{"compound": "Dy3Sc2Al3O12", "space_group": "Ia-3d", "method": "ML-hybrid DFT (HSE06)", "remark": "4f levels left out", "predicted energy band gap [eV]": 6.1}
{"compound": "Pd3S6Sc2", "space_group": "Im-3m, No. 229", "method": "ML-hybrid DFT (HSE06)", "predicted energy band gap [eV]": 1.6}